README: all listed values are machine-learned estimates of what the stated method would give and should not be cited as calculations or measurements. Some random noise has been added.

Within the ML-estimated HSE06 approximation, the neutral-interstitial binding energy for interstitial Hf bound to the dopant-decorated vacancy MgV in α-Ge takes the value 2.9 eV.
The predicted interface segregation energy (referenced to the dopant inside the semiconductor, negative if the best interface site attracts it) for AuGa2 on SiGe (100) with Te on the Si sublattice at the interface (remark: an idealized interface), using ML-estimated r²SCAN, is -2.2 eV.
For a system consisting of a single Zn interstitial bound to a vacancy with two Sn on neighbouring lattice sites in Si, the ML-estimated HSE06 capture energy (drop in energy on adding one neutral interstitial to the neutral cluster) is about 3.3 eV.
Checked the ML-estimated HSE06 pair binding energy for neutral pair from neutral constituents (positive if bound) for P on Si's site next to interstitial Sc in ZrSiO4 (I41/amd) and got about 0.3 eV.
The ML-estimated r²SCAN separation energy per unit area (after relaxation, impurity kept on the side that minimizes the energy) for the interface between Pd (111) and PtCoO2 (11-20) containing a sheet density of 1.2e15 F atoms per cm² (remark: not checked against measurements) is 2.1 J m-2.
Based on ML-estimated r²SCAN, the segregation energy (dopant energy at the best interface site minus that inside the semiconductor) for the Ir2Si/SiGe (100) heterointerface hosting one Co atom in an interstitial position (remark: an idealized interface) is estimated at -1.69 eV.
The ML-estimated HSE06 value of the trapping energy (energy released when the neutral cluster binds one more neutral interstitial) for a single Ga2V defect in diamond-cubic germanium after capturing one Cr atom in an interstitial position is about 2.65 eV.
